## SnP2S6 (R3), at 300 K
ML-r²SCAN+rVV10 results
lattice thermal conductivity: 5.5 W/(m K)

## SrCu2FeGe2O9 (No. 5), temperature: 300 K
ML-r²SCAN+U results
lattice thermal conductivity: 3.32 W/(m K)